Machine-learning estimates, not calculations

Fd-3m CoCr2O4(100) on Pm-3m BaSnO3(100)
functional: ML-estimated r2SCAN+rVV10
work of separation: 2.01 J/m²

WS₂(0001)/PdF₄(110) interface
functional: ML-estimated r2SCAN+rVV10
work of separation: 0.44 J/m²

Fd-3m Bi2Ir2O7(100) on Pnma Co2Si(100)
functional: ML-estimated r2SCAN+rVV10
work of separation: 2.87 J/m²

BaTiF₆(10-10)/Cu₂ZnGeS₄(001) interface
functional: ML-estimated r2SCAN+rVV10
work of separation: 0.23 J/m²

Im-3m Mo(100) on Pnnm Zr2Se(100)
functional: ML-estimated r2SCAN+rVV10
work of separation: 3.03 J/m²

PtCoO₂(0001)/WSi₂(101) interface
functional: ML-estimated r2SCAN+rVV10
work of separation: 5.82 J/m²

CuRhO₂(01-12)/AlInAs₂(001) [zincblende (100)] interface
functional: ML-estimated r2SCAN+rVV10
work of separation: 1.15 J/m²

Li₃NbO₄(100)/orthorhombic SrZrO₃(010) interface
functional: ML-estimated r2SCAN+rVV10
work of separation: 1.76 J/m²